# Neural-network predictions for known or invented materials

Migration of the oxygen vacancy in OSb₂Se₂ [P4/nmm, tetragonal] (ion charge: -2, path: the easiest) was studied in ML-r²SCAN+rVV10 on a learned potential's paths, where its activation energy for migration equals 0.49 eV.
Within ML-r²SCAN on a learned potential's paths, diffusion of interstitial titanium in AlGa₃Ti₅ [P6₃/mcm, hexagonal] (path: the easiest) is found to have an activation energy for migration of 0.30 eV.